Approximate values from a learned model for possibly hypothetical materials

orthorhombic trinickel boride (P2221, No. 17) by ML-DFT-r2SCAN => free-carrier plasma frequency 3.2 eV
tetragonal Cr2DySi2 (I4/mmm, No. 139) by ML-DFT-r2SCAN => plasma energy ħω_p (r2SCAN) 3.1 eV
orthorhombic Mo5Zn9Zr10 (Cmm2, No. 35) by ML-DFT-r2SCAN => free-carrier plasma frequency 2.2 eV
Sr2MnRa2As2N2 (I4/mmm) by ML-DFT-r2SCAN => free-carrier plasma frequency 1.4 eV
tetragonal In4MgCa5 (P4/mmm, No. 123) by ML-DFT-r2SCAN => free-carrier plasma frequency 5.4 eV
hexagonal CdPdGd (P-62m, No. 189) by ML-DFT-r2SCAN => free-carrier plasma frequency 3.4 eV
Ti6IrPt (Pm-3) by ML-DFT-r2SCAN => free-carrier plasma frequency 3.0 eV
tetragonal PbCoFeMg2Hf6 (P4/mmm, No. 123) by ML-DFT-r2SCAN => free-carrier plasma frequency 2.7 eV